Predictions of a model fitted to DFT for known or invented materials (not calculations)

The (100) surface plane of Y<sub>5</sub>Al<sub>4</sub> (C2/m) was studied in ML-r2SCAN meta-GGA, where its E<sub>surf</sub> equals 1.08 J m-2.